| Formula | Functional | Remark | Work of separation [J/m²] |
|---|---|---|---|
| MgO (100)/Sn (101) stack | ML-r2SCAN+rVV10 | this method failed a lab check | 0.45 |
| ZnGeO3 (0001)/Si (110) stack, lattice match 3 | ML-r2SCAN+rVV10 | this method failed a lab check | 0.98 |
| ZnSe (111)A/HfSe2 (0001) stack | ML-r2SCAN+rVV10 | this method failed a lab check | 0.36 |
| Fm-3m Cu(110) on Cmc21 SrBi2Ta2O9(100) | ML-r2SCAN+rVV10 | this method failed a lab check | 1.43 |